ML estimates for known or invented materials (not simulated directly).

| crystal | space group | functional | bulk elastic modulus [GPa] |
|---|---|---|---|
| YPt2Si | R-3m, no. 166 | ML-r²SCAN | 153 |
| Rb10Ta5Fe2Ni3Se20 | P23, no. 195 | ML-r²SCAN | 18.7 |
| ZnGa5O8 | P2_12_12, no. 18 | ML-r²SCAN | 181 |
| CuAs2 | Pa-3, no. 205 | ML-r²SCAN | 92 |